amorphous SiO<sub>2</sub>/HfO<sub>2</sub> with a mixed-oxide dipole layer (75% Ag, 25% Ga) was studied in ML-DFT (r2SCAN) (remark: a learned potential made the glass; this method failed a lab check; the HfO2 is largely crystalline), where its shift in threshold voltage equals -0.795 V.
amorphous SiO<sub>2</sub>/HfO<sub>2</sub> with a dipole layer of Y oxide (10.9×10¹⁴ cations/cm²) was studied in ML-DFT (r2SCAN) (remark: a learned potential made the glass; this method failed a lab check; the HfO2 is largely crystalline), where its shift in threshold voltage equals -0.389 V.
Within ML-DFT (r2SCAN), amorphous SiO<sub>2</sub>/HfO<sub>2</sub> with a mixed-oxide dipole layer (75% Ge, 25% W) (remark: a learned potential made the glass; this method failed a lab check; the HfO2 is largely crystalline) is found to have a shift in threshold voltage of -0.161 V.
amorphous SiO<sub>2</sub>/HfO<sub>2</sub> with a mixed-oxide dipole layer (75% Ra, 25% C) was studied in ML-DFT (r2SCAN) (remark: a learned potential made the glass; this method failed a lab check; the HfO2 is largely crystalline), where its shift in threshold voltage equals -1.201 V.
amorphous SiO<sub>2</sub>/HfO<sub>2</sub> with a mixed-oxide dipole layer (50% Po, 50% Zr) was studied in ML-DFT (r2SCAN) (remark: a learned potential made the glass; this method failed a lab check; the HfO2 is largely crystalline), where its shift in threshold voltage equals -0.679 V.
amorphous SiO<sub>2</sub>/HfO<sub>2</sub> with a mixed-oxide dipole layer (50% Ga, 50% Ge) was studied in ML-DFT (r2SCAN) (remark: a learned potential made the glass; this method failed a lab check; the HfO2 is largely crystalline), where its shift in threshold voltage equals 0.069 V.
amorphous SiO<sub>2</sub>/HfO<sub>2</sub> with a mixed-oxide dipole layer (50% Lu, 50% Pr) was studied in ML-DFT (r2SCAN) (remark: a learned potential made the glass; this method failed a lab check; the HfO2 is largely crystalline), where its shift in threshold voltage equals -0.432 V.
Within ML-DFT (r2SCAN), the amorphous SiO<sub>2</sub>/HfO<sub>2</sub> interface modified by a layer of strontium oxide (remark: a learned potential made the glass; this method failed a lab check; the HfO2 is largely crystalline) is found to have a shift in threshold voltage of -1.148 V.
amorphous SiO<sub>2</sub>/HfO<sub>2</sub> with a mixed-oxide dipole layer (75% Cs, 25% Pr) was studied in ML-DFT (r2SCAN) (remark: a learned potential made the glass; this method failed a lab check; the HfO2 is largely crystalline), where its shift in threshold voltage equals -1.847 V.
Within ML-DFT (r2SCAN), amorphous SiO<sub>2</sub>/HfO<sub>2</sub> with a mixed-oxide dipole layer (75% Li, 25% Ca) (remark: a learned potential made the glass; this method failed a lab check; the HfO2 is largely crystalline) is found to have a shift in threshold voltage of -0.852 V.
Within ML-DFT (r2SCAN), amorphous SiO<sub>2</sub>/HfO<sub>2</sub> with a mixed-oxide dipole layer (75% Sc, 25% Y) (remark: a learned potential made the glass; this method failed a lab check; the HfO2 is largely crystalline) is found to have a shift in threshold voltage of -0.188 V.
Within ML-DFT (r2SCAN), an amorphous SiO<sub>2</sub>/HfO<sub>2</sub> stack with an oxide layer whose cations are 50% phosphorus and 50% lithium at a combined areal density of 3.6×10¹⁴ cm⁻² (remark: a learned potential made the glass; this method failed a lab check; the HfO2 is largely crystalline) is found to have a shift in threshold voltage of -0.745 V.
amorphous SiO<sub>2</sub>/HfO<sub>2</sub> with a mixed-oxide dipole layer (50% Ga, 50% La) was studied in ML-DFT (r2SCAN) (remark: a learned potential made the glass; this method failed a lab check; the HfO2 is largely crystalline), where its shift in threshold voltage equals -0.357 V.
amorphous SiO<sub>2</sub>/HfO<sub>2</sub> with a mixed-oxide dipole layer (75% Ti, 25% Lu) was studied in ML-DFT (r2SCAN) (remark: a learned potential made the glass; this method failed a lab check; the HfO2 is largely crystalline), where its shift in threshold voltage equals -0.063 V.
Within ML-DFT (r2SCAN), amorphous SiO<sub>2</sub>/HfO<sub>2</sub> with a mixed-oxide dipole layer (75% Sn, 25% Mg) (remark: a learned potential made the glass; this method failed a lab check; the HfO2 is largely crystalline) is found to have a shift in threshold voltage of -0.097 V.
Within ML-DFT (r2SCAN), amorphous SiO<sub>2</sub>/HfO<sub>2</sub> with a mixed-oxide dipole layer (75% Cs, 25% Na) (remark: a learned potential made the glass; this method failed a lab check; the HfO2 is largely crystalline) is found to have a shift in threshold voltage of -2.174 V.
Within ML-DFT (r2SCAN), amorphous SiO2/HfO2 with an oxide layer of U, at 3.6×10¹⁴ cations/cm² (remark: a learned potential made the glass; this method failed a lab check; the HfO2 is largely crystalline) is found to have a shift in threshold voltage of -0.257 V.
amorphous SiO<sub>2</sub>/HfO<sub>2</sub> with a mixed-oxide dipole layer (75% Al, 25% Sr) was studied in ML-DFT (r2SCAN) (remark: a learned potential made the glass; this method failed a lab check; the HfO2 is largely crystalline), where its shift in threshold voltage equals -0.286 V.
amorphous SiO2/HfO2 with an oxide layer of 75% Sn and 25% Ba was studied in ML-DFT (r2SCAN) (remark: a learned potential made the glass; this method failed a lab check; the HfO2 is largely crystalline), where its shift in threshold voltage equals -0.442 V.
an amorphous SiO<sub>2</sub>/HfO<sub>2</sub> stack with an oxide layer whose cations are 50% ytterbium and 50% zirconium at a combined areal density of 3.6×10¹⁴ cm⁻² was studied in ML-DFT (r2SCAN) (remark: a learned potential made the glass; this method failed a lab check; the HfO2 is largely crystalline), where its shift in threshold voltage equals -0.148 V.
Within ML-DFT (r2SCAN), amorphous SiO<sub>2</sub>/HfO<sub>2</sub> with a mixed-oxide dipole layer (75% Ce, 25% Tl) (remark: a learned potential made the glass; this method failed a lab check; the HfO2 is largely crystalline) is found to have a shift in threshold voltage of -0.573 V.
Within ML-DFT (r2SCAN), amorphous SiO<sub>2</sub>/HfO<sub>2</sub> with a mixed-oxide dipole layer (50% B, 50% Mg) (remark: a learned potential made the glass; this method failed a lab check; the HfO2 is largely crystalline) is found to have a shift in threshold voltage of -0.281 V.
amorphous SiO<sub>2</sub>/HfO<sub>2</sub> with a mixed-oxide dipole layer (75% Ga, 25% Ce) was studied in ML-DFT (r2SCAN) (remark: a learned potential made the glass; this method failed a lab check; the HfO2 is largely crystalline), where its shift in threshold voltage equals -0.109 V.